Estimated by a model fitted to DFT

crystal, functional, remark, W_sep [J/m^2]
P4/mcc NbTe4(100) on P42/mnm RuIn3(101), ML-predicted r²SCAN+rVV10, this method failed a lab check: work of separation, 1.19
Pm-3m MgAu(111) on P4/nmm BiOI(001), ML-predicted r²SCAN+rVV10, this method failed a lab check: work of separation, 0.53
cubic GaAs (110)/tetragonal InGaP2 (100) [zincblende (110)] interface, ML-predicted r²SCAN+rVV10, -, 1.81
FeB-type ZrGe (001)/monoclinic HfTe3 (001) interface, ML-predicted r²SCAN+rVV10, -, 0.98
zircon-type HfSiO4 (110)/tetragonal Sr2TiO4 (110) interface, ML-predicted r²SCAN+rVV10, -, 1.72
tetragonal AlGaAs2 (100) [zincblende (110)]/perovskite CaSnO3 (001) interface, ML-predicted r²SCAN+rVV10, -, 1.99
AlB2-type YbSi2 (11-21)/rock-salt LiF (100) interface, ML-predicted r²SCAN+rVV10, this method failed a lab check: work of separation, 0.57
orthorhombic IrGe (101)/orthorhombic CuTe (001) interface, ML-predicted r²SCAN+rVV10, -, 0.75
I-42d CuInS2(110) on R-3m NaHoS2(10-14), ML-predicted r²SCAN+rVV10, -, 0.66
Fd-3m HfMo2(110) on I-42m V3S(100), ML-predicted r²SCAN+rVV10, -, 4.35
cubic LaRu2 (111)/L12 NbIr3 (100) interface, ML-predicted r²SCAN+rVV10, -, 3.7
orthorhombic Cu2SnTe3 (010)/cubic Ti2C (110) interface, ML-predicted r²SCAN+rVV10, -, 3.17
Pn-3m Ag2O(100) on Fm-3m Cs2TeBr6(100), ML-predicted r²SCAN+rVV10, -, 0.5
C15 YRh2 (111)/triclinic CaGe2O5 (010) interface, ML-predicted r²SCAN+rVV10, this method failed a lab check: work of separation, 1.63
hexagonal Ta2AlC (0001)/monoclinic TaTe2 (20-1) interface, ML-predicted r²SCAN+rVV10, -, 1.83
B2 TiRe (110)/orthorhombic TaNi3 (010) interface, ML-predicted r²SCAN+rVV10, -, 5.25
trigonal TiSe2 (0001)/orthorhombic TiSi (110) interface, ML-predicted r²SCAN+rVV10, -, 0.88
tetragonal FePd (101)/cubic TmMg (100) interface, ML-predicted r²SCAN+rVV10, -, 3.2
monoclinic Nb6C5 (11-1)/tetragonal AlInAs2 (100) [zincblende (110)] interface, ML-predicted r²SCAN+rVV10, this method failed a lab check: work of separation, 1.99
CsCl-type LiTl (100)/tetragonal Zr9S2 (001) interface, ML-predicted r²SCAN+rVV10, -, 2.42
Im-3m V(111) on P21/c Ba2Bi2O5(100), ML-predicted r²SCAN+rVV10, this method failed a lab check: work of separation, 2.37
orthorhombic BiInO3 (100)/tetragonal MgAs4 (100) interface, ML-predicted r²SCAN+rVV10, -, 0.94
film of Cr (110) on Ta2Si (112), ML-predicted r²SCAN+rVV10, "this method has passed no lab check, and failed one on pairs that react", 4.09
hexagonal Zr5Si3 (10-11)/cubic Na2S (111) interface, ML-predicted r²SCAN+rVV10, this method failed a lab check: work of separation, 0.92